A machine-learned model estimated all of the following values to approximate the stated functional; they are not calculations or measurements. Some random noise has been added.

Going by ML-r2SCAN, the interfacial dopant segregation energy for the LaSn3/Si (110) interface with Mn at an interstitial site (remark: an idealized interface) should be about -2.41 eV.
The ML-r2SCAN functional places the segregation energy (dopant energy at the best interface site minus that inside the semiconductor) for B on a host lattice site located at the Si (111)/Rh2Si boundary (remark: an idealized interface) at about -0.88 eV.
The predicted best-site segregation energy (interface minus semiconductor interior) for a substitutional N atom where Nb3Ga2 (relaxed from COD 1523839) meets Si (110) (remark: an idealized interface), using ML-r2SCAN, is -1.8 eV.
This section concerns the C interstitial at an interface site in the IrSn (relaxed from COD 1522618)/Ge (001) stack (remark: an idealized interface), whose segregation energy (best interface site versus semiconductor bulk, negative values favour pile-up) in ML-r2SCAN is -2.18 eV.
Turning to the B_Si substitutional defect in the interfacial region of VIr/Si (001) (remark: an idealized interface), the ML-r2SCAN segregation energy (best interface site versus semiconductor bulk, negative values favour pile-up) amounts to -1.04 eV.
With ML-r2SCAN, the segregation energy (negative when the best interface site is more stable than a site inside the semiconductor) for an extra Mo atom between lattice sites at an interface site in the Cu/Si (110) stack (remark: an idealized interface) is about -1.87 eV.
Q: What is the ML-r2SCAN interface segregation energy (lowest-energy interface site minus semiconductor bulk site) for a single Sb atom replacing Si at the interface that Si (001) forms with VN (rock salt) (remark: an idealized interface)? A: -1.2 eV.
Modelling interstitial C at the SiGe (001) face beneath a layer of Yb3Si5 (remark: an idealized interface) with ML-r2SCAN, one finds that the bulk-to-interface transfer energy (dopant energy at the best interface site minus that in the semiconductor) is -2.3 eV.
The ML-r2SCAN number for the interfacial dopant segregation energy of substitutional N on the Si site at the interface that SiGe (001) forms with Pd2Ge (remark: an idealized interface) is -1.4 eV.
